Crystal & Functional & Remark & Result \\
\hline
interface of In$_x$Ga$_{1-x}$P (x = 0.25) with GaAs$_{1-x}$P$_x$ (x = 0.6875), (110) orientation, at the in-plane lattice constant of Ge & ML-HSE06 with spin–orbit coupling & this method failed a lab check & CBM of GaAs$_{0.3125}$P$_{0.6875}$ relative to In$_{0.25}$Ga$_{0.75}$P 0.0 eV \\
interface of In$_x$Ga$_{1-x}$P (x = 0.25) with In$_{0.6875}$Al$_{0.1875}$Ga$_{0.125}$P, (110) orientation, at the in-plane lattice constant of GaAs & ML-HSE06 with spin–orbit coupling & this method failed a lab check & CBM of In$_{0.6875}$Al$_{0.1875}$Ga$_{0.125}$P relative to In$_{0.25}$Ga$_{0.75}$P 0.0 eV \\
interface of In$_{0.3125}$Al$_{0.6875}$As$_{0.0625}$P$_{0.9375}$ with Hg$_{0.3125}$Zn$_{0.0625}$Cd$_{0.625}$S, (001) orientation, at the in-plane lattice constant of InP & ML-HSE06 with spin–orbit coupling & this method failed a lab check & CBM of Hg$_{0.3125}$Zn$_{0.0625}$Cd$_{0.625}$S relative to In$_{0.3125}$Al$_{0.6875}$As$_{0.0625}$P$_{0.9375}$ -0.8 eV \\
interface of In$_x$Al$_{1-x}$As (x = 0.75) with Al$_{0.25}$Ga$_{0.75}$As$_{0.3125}$Sb$_{0.6875}$, (001) orientation, at the in-plane lattice constant of AlP & ML-HSE06 with spin–orbit coupling & this method failed a lab check & CBM of Al$_{0.25}$Ga$_{0.75}$As$_{0.3125}$Sb$_{0.6875}$ relative to In$_{0.75}$Al$_{0.25}$As 0.3 eV \\
interface of Cd$_x$Mg$_{1-x}$S (x = 0.875) with Si$_{1-x}$Ge$_x$ (x = 0.71875), (001) orientation, at the in-plane lattice constant of Si$_{0.75}$Ge$_{0.25}$ & ML-HSE06 with spin–orbit coupling & this method failed a lab check & CBM of Si$_{0.28125}$Ge$_{0.71875}$ relative to Cd$_{0.875}$Mg$_{0.125}$S 0.5 eV \\
interface of Hg$_x$Zn$_{1-x}$Te (x = 0.5625) with Zn$_x$Cd$_{1-x}$Te (x = 0.4375), (001) orientation, at the in-plane lattice constant of CdTe & ML-HSE06 with spin–orbit coupling & this method failed a lab check & CBM of Zn$_{0.4375}$Cd$_{0.5625}$Te relative to Hg$_{0.5625}$Zn$_{0.4375}$Te 0.7 eV \\
GaSb/ZnS0.125Se0.625Te0.25 on GaAs(001) & ML-HSE06 with spin–orbit coupling & this method failed a lab check & CBM of ZnS$_{0.125}$Se$_{0.625}$Te$_{0.25}$ relative to GaSb 0.0 eV \\
AlAs0.625P0.375/In0.4375Al0.25Ga0.3125P on AlAs0.875P0.125(001) & ML-HSE06 with spin–orbit coupling & this method failed a lab check & CBM of In$_{0.4375}$Al$_{0.25}$Ga$_{0.3125}$P relative to AlAs$_{0.625}$P$_{0.375}$ 0.3 eV \\
interface of MgS$_{1-x}$Se$_x$ (x = 0.5625) with Zn$_x$Cd$_{1-x}$Se (x = 0.625), (001) orientation, at the in-plane lattice constant of InP & ML-HSE06 with spin–orbit coupling & this method failed a lab check & CBM of Zn$_{0.625}$Cd$_{0.375}$Se relative to MgS$_{0.4375}$Se$_{0.5625}$ -0.9 eV \\
interface of CdS$_{1-x}$Te$_x$ (x = 0.25) with Al$_{0.25}$Ga$_{0.75}$As$_{0.9375}$Sb$_{0.0625}$, (001) orientation, at the in-plane lattice constant of InAs & ML-HSE06 with spin–orbit coupling & this method failed a lab check & CBM of Al$_{0.25}$Ga$_{0.75}$As$_{0.9375}$Sb$_{0.0625}$ relative to CdS$_{0.75}$Te$_{0.25}$ 0.1 eV \\
interface of GaSb with Al$_x$Ga$_{1-x}$Sb (x = 0.375), (001) orientation, at the in-plane lattice constant of InP & ML-HSE06 with spin–orbit coupling & this method failed a lab check & CBM of Al$_{0.375}$Ga$_{0.625}$Sb relative to GaSb 0.0 eV \\
interface of Zn$_{0.875}$Cd$_{0.125}$S$_{0.3125}$Se$_{0.6875}$ with Si$_{1-x}$Sn$_x$ (x = 0.0625), (001) orientation, at the in-plane lattice constant of GaAs & ML-HSE06 with spin–orbit coupling & this method failed a lab check & CBM of Si$_{0.9375}$Sn$_{0.0625}$ relative to Zn$_{0.875}$Cd$_{0.125}$S$_{0.3125}$Se$_{0.6875}$ -0.4 eV \\
interface of CdSe with Hg$_x$Cd$_{1-x}$Se (x = 0.625), (001) orientation, at the in-plane lattice constant of GaAs & ML-HSE06 with spin–orbit coupling & this method failed a lab check & CBM of Hg$_{0.625}$Cd$_{0.375}$Se relative to CdSe -0.7 eV \\
interface of AlAs$_{1-x}$P$_x$ (x = 0.125) with Si$_{1-x}$Ge$_x$ (x = 0.5625), (001) orientation, at the in-plane lattice constant of GaAs & ML-HSE06 with spin–orbit coupling & this method failed a lab check & CBM of Si$_{0.4375}$Ge$_{0.5625}$ relative to AlAs$_{0.875}$P$_{0.125}$ -0.1 eV \\
interface of Ge with Al$_{0.875}$Ga$_{0.125}$As$_{0.25}$P$_{0.75}$, (110) orientation, at the in-plane lattice constant of GaAs & ML-HSE06 with spin–orbit coupling & this method failed a lab check & CBM of Al$_{0.875}$Ga$_{0.125}$As$_{0.25}$P$_{0.75}$ relative to Ge -0.1 eV \\
interface of Al$_{0.5625}$Ga$_{0.4375}$As$_{0.625}$Sb$_{0.375}$ with In$_{0.625}$Ga$_{0.375}$As$_{0.8125}$Sb$_{0.1875}$, (001) orientation, at the in-plane lattice constant of InP & ML-HSE06 with spin–orbit coupling & this method failed a lab check & CBM of In$_{0.625}$Ga$_{0.375}$As$_{0.8125}$Sb$_{0.1875}$ relative to Al$_{0.5625}$Ga$_{0.4375}$As$_{0.625}$Sb$_{0.375}$ -0.9 eV \\
interface of In$_{0.1875}$Al$_{0.8125}$As$_{0.125}$P$_{0.875}$ with ZnS$_{1-x}$Te$_x$ (x = 0.5625), (001) orientation, at the in-plane lattice constant of GaAs & ML-HSE06 with spin–orbit coupling & this method failed a lab check & CBM of ZnS$_{0.4375}$Te$_{0.5625}$ relative to In$_{0.1875}$Al$_{0.8125}$As$_{0.125}$P$_{0.875}$ 0.5 eV \\
interface of ZnS$_{1-x}$Te$_x$ (x = 0.125) with ZnS, (110) orientation, at the in-plane lattice constant of Zn$_{0.8125}$Cd$_{0.1875}$S & ML-HSE06 with spin–orbit coupling & this method failed a lab check & CBM of ZnS relative to ZnS$_{0.875}$Te$_{0.125}$ 0.0 eV \\
interface of Cd$_{0.6875}$Mg$_{0.3125}$S$_{0.75}$Se$_{0.25}$ with In$_{0.1875}$Al$_{0.0625}$Ga$_{0.75}$As$_{0.5}$P$_{0.5}$, (110) orientation, at the in-plane lattice constant of Ge & ML-HSE06 with spin–orbit coupling & this method failed a lab check & CBM of In$_{0.1875}$Al$_{0.0625}$Ga$_{0.75}$As$_{0.5}$P$_{0.5}$ relative to Cd$_{0.6875}$Mg$_{0.3125}$S$_{0.75}$Se$_{0.25}$ 0.4 eV \\
interface of Al$_x$Ga$_{1-x}$N (x = 0.3125) with In$_x$Al$_{1-x}$N (x = 0.1875), (10$\bar{1}$0) orientation, at the in-plane lattice constant of GaN & ML-HSE06 with spin–orbit coupling & this method failed a lab check & CBM of In$_{0.1875}$Al$_{0.8125}$N relative to Al$_{0.3125}$Ga$_{0.6875}$N -0.1 eV \\
interface of GaAs$_{1-x}$Sb$_x$ (x = 0.5625) with In$_{0.1875}$Al$_{0.8125}$As$_{0.375}$Sb$_{0.625}$, (001) orientation, at the in-plane lattice constant of InP & ML-HSE06 with spin–orbit coupling & this method failed a lab check & CBM of In$_{0.1875}$Al$_{0.8125}$As$_{0.375}$Sb$_{0.625}$ relative to GaAs$_{0.4375}$Sb$_{0.5625}$ 0.4 eV \\
interface of Si$_{0.6875}$Ge$_{0.1875}$Sn$_{0.125}$ with Si$_{1-x}$Ge$_x$ (x = 0.65625), (001) orientation, at the in-plane lattice constant of Zn$_{0.6875}$Cd$_{0.3125}$S & ML-HSE06 with spin–orbit coupling & this method failed a lab check & CBM of Si$_{0.34375}$Ge$_{0.65625}$ relative to Si$_{0.6875}$Ge$_{0.1875}$Sn$_{0.125}$ 0.2 eV \\
interface of Al$_x$Ga$_{1-x}$As (x = 0.375) with Al$_{0.75}$Ga$_{0.25}$As$_{0.9375}$Sb$_{0.0625}$, (001) orientation, at the in-plane lattice constant of Al$_{0.9375}$Ga$_{0.0625}$As & ML-HSE06 with spin–orbit coupling & this method failed a lab check & CBM of Al$_{0.75}$Ga$_{0.25}$As$_{0.9375}$Sb$_{0.0625}$ relative to Al$_{0.375}$Ga$_{0.625}$As -0.1 eV \\
interface of Al$_{0.875}$Ga$_{0.125}$As$_{0.625}$Sb$_{0.375}$ with GaAs$_{1-x}$Sb$_x$ (x = 0.9375), (001) orientation, at the in-plane lattice constant of InP & ML-HSE06 with spin–orbit coupling & this method failed a lab check & CBM of GaAs$_{0.0625}$Sb$_{0.9375}$ relative to Al$_{0.875}$Ga$_{0.125}$As$_{0.625}$Sb$_{0.375}$ 0.0 eV \\